# Estimates from a network trained on simulations for known or invented materials (not calculations)

- amorphous La51Mg49 oxynitride with 10% N: ML-r²SCAN (remark: a learned potential made the glass) formation energy -2.81 eV/atom